Estimated by a model fitted to DFT

Au(100) covered by Co2Al9(101); ML-predicted r2SCAN+rVV10; work of separation: 2.94 J/m²
Ti6O(0001) covered by TiRu(111); ML-predicted r2SCAN+rVV10; work of separation: 5.05 J/m²
LaNi2(110) covered by Cs(110); ML-predicted r2SCAN+rVV10; work of separation: 0.57 J/m²
NaI(100) covered by Si2N2O(110); ML-predicted r2SCAN+rVV10; work of separation: 0.56 J/m²
NaYS2(10-14) covered by Ca3Ti2O7(100); ML-predicted r2SCAN+rVV10; work of separation: 1.53 J/m²
TiN(100) covered by NiB(110); ML-predicted r2SCAN+rVV10; work of separation: 2.33 J/m²
triclinic HfZrO4(001) [baddeleyite (001)] covered by TiRe(111); ML-predicted r2SCAN+rVV10 (remark: this method failed a lab check: work of separation); work of separation: 2.58 J/m²
Cd(0001) bonded to orthorhombic perovskite-type CaTiO3(100); ML-predicted r2SCAN+rVV10 (remark: this method failed a lab check: a work of adhesion's change between two substrates); work of separation: 0.52 J/m²
SrAgP(0001) covered by BaO2(001); ML-predicted r2SCAN+rVV10; work of separation: 0.81 J/m²
Li(100) covered by ErSb(100); ML-predicted r2SCAN+rVV10; work of separation: 1.28 J/m²
Sm2O2Se(01-11) covered by Fe4N(110); ML-predicted r2SCAN+rVV10 (remark: this method failed a lab check: work of separation); work of separation: 2.04 J/m²
F-43m ZnS(110) on F-43m CuI(110); ML-predicted r2SCAN+rVV10; work of separation: 0.19 J/m²